Estimated by a model fitted to DFT

| crystal | space group | system | theory | remark | result |
|---|---|---|---|---|---|
| h-BN | P63/mmc | complex of Fe at a B site and an O atom occupying a N site | estimated HSE06 | shallow levels aren't counted | transition level above valence band (+1/0) 1.57 eV |
| wurtzite AlN | P63mc | Be_i-Be_i pair | ML-estimated HSE06 | - | energy released by the reaction Be_i(+2) + Be_i(+2) → Be_i–Be_i(+4) -1.71 eV |
| 3C-SiC | - | Cd on the Si site next to Se replacing a C atom | ML-estimated HSE06 | - | defect-pair binding energy for Cd_Si(-1) + Se_C(+2) → Cd_Si–Se_C(+1) 1.54 eV |
| LaAlO3 | - | In_i^+3, rhombohedral | ML-r2SCAN | - | migration barrier 1.22 eV |
| β-Si3N4 | - | 1NN complex of a single H interstitial with Li at a site normally held by Si | surrogate HSE06 | - | binding energy (positive if they attract) (Li_Si(0) + H_i(+1) → Li_Si–H_i(+1)) 1.27 eV |
| polar orthorhombic HfO2 | Pca21 | C on the O site paired with an extra, interstitial Li atom | ML-predicted HSE06 | - | charge-conserving binding energy for C_O(+6) + Li_i(+1) → C_O–Li_i(+7) -0.97 eV |
| alpha-quartz SiO2 | P3221 | Al on Si's site next to Fe on Si's site | ML-estimated HSE06 | shallow levels aren't counted | +1/0 level, VBM-referenced 0.51 eV |
| zinc-blende CdTe | - | nearest-neighbour pair of a vacancy on the Te sublattice and substitutional Mg on the Cd site | estimated HSE06 | - | complex binding energy for total charge +2 0.05 eV |
| alpha-Al2O3 | - | Cl on O's site next to interstitial N | surrogate HSE06 | - | stabilization energy of the pair in Cl_O(+1) + N_i(+1) → Cl_O–N_i(+2) -0.16 eV |
| zinc-blende GaAs | F-43m | C_Ga-Cl_i pair | surrogate HSE06 | - | defect-pair binding energy for C_Ga(+1) + Cl_i(-1) → C_Ga–Cl_i(0) 1.18 eV |
| α-GaN | - | Ga at an interstitial site in the first coordination shell of a single Te atom replacing N | ML-estimated HSE06 | - | binding energy for Te_N(+1) + Ga_i(+3) → Te_N–Ga_i(+4) -1.07 eV |
| Cu2O | Pn-3m | C on O's site next to interstitial vanadium (V, which isn't a vacancy) | estimated HSE06 | - | pair binding energy (C<sub>O</sub> (q = -1) + vanadium<sub>i</sub> (q = +2) ⇌ (C<sub>O</sub>–vanadium<sub>i</sub>) (q = +1), positive if bound) 2.3 eV |
| zinc-blende ZnSe | - | interstitially diffusing Al with charge -1 | surrogate r2SCAN | - | long-range migration barrier 0.97 eV |
| argutite (GeO2) | - | Mg-on-Ge substitution with Sb on the Ge sublattice as its nearest neighbour | estimated HSE06 | shallow levels aren't counted | energy of the 0/-1 transition above the valence band top 0.83 eV |
| Y2O3 | - | O-site Se with an adjacent O vacancy in the +2 charge state, bixbyite | ML-r2SCAN | - | diffusion barrier 2.11 eV |
| bixbyite In2O3 | - | complex of gallium in place of one oxygen atom and molybdenum on the indium site | ML-HSE06 | - | equilibrium binding energy at mid-gap -0.54 eV |